1. Nb3Ga on SiGe(001): ML-r2SCAN with HSE06 band edges (remark: this method failed a lab check) E_c − E_F at the interface 0.51 eV
2. Cs₂TaBr₆ (Fm-3m): ML-r2SCAN+rVV10 and HSE06 static k value 5.86